Surrogate-model predictions

P4/mmm TiAlN2(001) [rock salt (100)]/Cmc21 Bi2SiO5(110) interface / ML-predicted r2SCAN+rVV10 (remark: this method failed a lab check: work of separation) / work of separation: 1.9 J/m²